Within ML-r2SCAN, Ag6Au5Bi (space group Cmmm) is found to have an estimated band gap of 0.0 eV.
Within ML-r2SCAN, TaFe2(100) surface (space group Fd-3m, no. 227) is found to have a work function of 4.1 eV.
Within ML-r2SCAN+rVV10, Mg2Sr2Te3Br2 (space group P-3m1) is found to have a bulk modulus of 25 GPa.
Within ML-r2SCAN, Ca12Nd4C15 (space group Im-3m, no. 229) (remark: 4f levels left out) is found to have an estimated band gap of 0.0 eV.
In2Ge3Se3 (space group R-3, no. 148) was studied in ML-r2SCAN, where its formation energy equals -0.3 eV/atom.
Within ML-HSE06 + spin-orbit coupling, the junction between Al0.75Ga0.25As0.6875Sb0.3125 and SiSn (Sn content 3.125%), pseudomorphic on GaAs(110) (remark: this method failed a lab check) is found to have an electron barrier from the first layer into the second of -0.3 eV.
In0.5625Al0.3125Ga0.125As/InAs0.0625P0.9375 on GaSb(001) was studied in ML-HSE06 + spin-orbit coupling (remark: this method failed a lab check), where its hole barrier from the first layer into the second equals 0.2 eV.
the junction between In0.8125Al0.1875As0.4375Sb0.5625 and In0.25Al0.4375Ga0.3125Sb, pseudomorphic on InAs(001) was studied in ML-HSE06 + spin-orbit coupling (remark: this method failed a lab check), where its electron barrier from the first layer into the second equals 0.7 eV.
Within an ML model of the study of a defect (r2SCAN, against HSE06's band edges), the P_S defect in Zn2Al2S5 (space group P21, no. 4) (remark: further charges may be stable) is found to have a defect's formation energy in mid-gap, under the growth that favours it of 0.9 eV.
Within ML-HSE06, Ca2ScVO6 (space group P-1) is found to have an electronic permittivity of 4.8.
The (110) surface of Zn3BeSe4 (space group Pmn21) (from the bulk band edges) was studied in ML-HSE06, where its ionization energy equals 6.3 eV.
Within ML-HSE06 on a learned potential's paths, interstitial Ca diffusion in CaCd7Se8 (space group F-43m, no. 216) (ion charge: 2, path: the easiest) is found to have a migration barrier of 0.8 eV.
lithium strontium orthophosphate (space group P-1, no. 2) was studied in ML-r2SCAN, where its electronic permittivity equals 2.6.
Si3Co8Cu (space group R3m, no. 160) was studied in ML-r2SCAN, where its estimated band gap equals 0.0 eV.
Within ML-r2SCAN with HSE06's shift, amorphous silicon aluminum boron oxynitride (Al/(Si+Al+B) = 0.23, B/(Si+Al+B) = 0.1, N/(N+O) = 0.29) (remark: a learned potential made the glass; this method failed a lab check) is found to have an estimated Tauc gap of 5.6 eV.
Within ML-r2SCAN, ordered Rb2Sn0.25Ge0.75S3 (space group P3m1, no. 156) is found to have a mean electron effective mass of 0.7 m_e.